- Zr2Si on InAlP2 (001): ML-r2SCAN with HSE06 band edges (remark: this method failed a lab check) electron Schottky barrier 1.00 eV
- MoPt2Si3 on Si (001): ML-r2SCAN with HSE06 band edges (remark: this method failed a lab check) electron Schottky barrier 0.70 eV